{"compound": "Lu4IClO2", "space_group": "C2/c", "method": "ML-DFT (r2SCAN)", "remark": "without LO-TO splitting", "highest optical phonon frequency at Γ [cm-1]": 445}